Learned estimates of DFT results for known or invented materials (not simulated directly).

* AuGa2 on diamond(001): ML-DFT-r2SCAN interface energy per unit area 4.0 J/m2
* ZrPd3/β-Ga2O3(100) interface: ML-DFT-r2SCAN interface energy per unit area -0.2 J/m2
* Ga/GaSb(001) interface: ML-DFT-r2SCAN interface energy per unit area 0.6 J/m2
* PdAs2/BeTe(110) interface: ML-DFT-r2SCAN interface energy per unit area 1.1 J/m2